Calculated results with some random noise added

{"compound": "tetragonal GeO2", "system": "N_O-N_O pair", "method": "approximate HSE06", "Eb for (N_O-N_O)′ from N_O′ + N_O^× (positive = bound) [eV]": -0.08}
{"compound": "zinc-blende SiGe", "space_group": "F-43m", "system": "P_Si-B_Si pair, an ordered alloy", "method": "approximate HSE06", "remark": "B_Si–P_Si(0) can rearrange into a lower defect; B_Si(-1) can rearrange into a lower defect; P_Si(+1) can rearrange into a lower defect", "Eb for Fermi energy at the conduction band edge (positive = bound) [eV]": 0.8}